Approximate values from a learned model for real and hypothetical materials.

Task: estimate the ML-DFT-r2SCAN result for triclinic C₁₅H₁₂O₅ (P1̄).
Answer: ε_∞ (r2SCAN) 3.06